Ta3Ti2Cu3PtO15 (Cm) was studied in ML-r²SCAN shifted to the HSE06 gap, where its birefringence at 589 nm equals 0.252.
LuSCl (Pmmn) was studied in ML-r²SCAN+rVV10 shifted to the HSE06 gap, where its birefringence at 589 nm equals 0.204.
Within ML-r²SCAN shifted to the HSE06 gap, Bi2Mo3Se12 (C2/c) is found to have a birefringence at 589 nm of 0.62.
Sr4BiAsO (I4mm) was studied in ML-r²SCAN shifted to the HSE06 gap + spin-orbit coupling, where its birefringence at 589 nm equals 0.142.
Cs2Ba3CdCu2Bi2O12 (P2_1/c) was studied in ML-r²SCAN+U shifted to the HSE06 gap, where its birefringence at 589 nm equals 0.224.
Within ML-r²SCAN shifted to the HSE06 gap, Na2ZnBi2C3O8 (I-42m) is found to have a birefringence at 589 nm of 0.29.
Within ML-r²SCAN shifted to the HSE06 gap, CsNa2NbO4 (I-42m) is found to have a birefringence at 589 nm of 0.0067.
Sr2ErNbS6 (P2_1/c) was studied in ML-r²SCAN shifted to the HSE06 gap, where its birefringence at 589 nm equals 0.137.
Within ML-r²SCAN+rVV10 shifted to the HSE06 gap, Cs2NaSn2Br7 (I4/mmm) is found to have a birefringence at 589 nm of 0.46.
Ca7Ni12MoO32 (P1) was studied in ML-r²SCAN+U shifted to the HSE06 gap, where its birefringence at 589 nm equals 0.41.
KTiTaO5 (Pnma) was studied in ML-r²SCAN shifted to the HSE06 gap, where its birefringence at 589 nm equals 0.064.
Mn2MgSnO6 (P21/c) was studied in ML-r²SCAN shifted to the HSE06 gap + spin-orbit coupling, where its birefringence at 589 nm equals 0.27.
Within ML-r²SCAN shifted to the HSE06 gap, KSbO(OH)4 (P-1) is found to have a birefringence at 589 nm of 0.0231.
Within an ML model of an independent-particle absorption spectrum (r²SCAN, shifted to HSE06's gap), Cu2CdGeS4 (copper cadmium germanium sulfide) (I-4) is found to have a birefringence at 589 nm of 0.090.
CaB2Te4 (R-3) was studied in ML-r²SCAN shifted to the HSE06 gap, where its birefringence at 589 nm equals 0.70.
KGeClF2 (P2_1/m) was studied in ML-r²SCAN+rVV10 shifted to the HSE06 gap, where its birefringence at 589 nm equals 0.29.
Within ML-r²SCAN+rVV10 shifted to the HSE06 gap, Tl2Si3BiTeS7 (P-1) is found to have a birefringence at 589 nm of 0.40.
Within ML-r²SCAN+U shifted to the HSE06 gap, BaMnF4 (barium manganese tetrafluoride) (Cmcm) is found to have a birefringence at 589 nm of 0.0126.
YAgOTe (P4/nmm) was studied in ML-r²SCAN shifted to the HSE06 gap, where its birefringence at 589 nm equals 0.067.
Within ML-r²SCAN+rVV10 shifted to the HSE06 gap, Cs2PdTe2 (Pmmn) is found to have a birefringence at 589 nm of 1.61.
Rb3Ti2Cl9 (Cmc2_1) was studied in ML-r²SCAN+U+rVV10 shifted to the HSE06 gap, where its birefringence at 589 nm equals 0.048.
Ca2UO2N2 (I4/mmm) was studied in ML-r²SCAN shifted to the HSE06 gap, where its birefringence at 589 nm equals 0.48.
Ba2La2CuW2O12 (R-3) was studied in ML-r²SCAN shifted to the HSE06 gap, where its birefringence at 589 nm equals 0.093.
Within ML-r²SCAN shifted to the HSE06 gap, ZrFe2Ni2Te3O16 (P-42m) is found to have a birefringence at 589 nm of 0.072.
Within ML-r²SCAN+U+rVV10 shifted to the HSE06 gap, TiSeBr (Cmcm) is found to have a birefringence at 589 nm of 0.92.
Ga3CuF7 (Cm) was studied in ML-r²SCAN shifted to the HSE06 gap, where its birefringence at 589 nm equals 0.146.
Li3Mg3Sc3TeSe6S2 (R3m) was studied in ML-r²SCAN shifted to the HSE06 gap, where its birefringence at 589 nm equals 0.186.
Within ML-r²SCAN+rVV10 shifted to the HSE06 gap, K2P3 (P222_1) is found to have a birefringence at 589 nm of 0.77.
SrMgGa8Ru2O18 (P-1) was studied in ML-r²SCAN shifted to the HSE06 gap, where its birefringence at 589 nm equals 0.27.
Na3LuGe2O7 (P6_3/mmc) was studied in ML-r²SCAN shifted to the HSE06 gap, where its birefringence at 589 nm equals 0.0062.
Within ML-r²SCAN shifted to the HSE06 gap + spin-orbit coupling, Na7BaBi2B15O30 (R32) is found to have a birefringence at 589 nm of 0.0190.
C12H8IRuO2 (Fdd2) was studied in ML-r²SCAN+rVV10 shifted to the HSE06 gap, where its birefringence at 589 nm equals 0.197.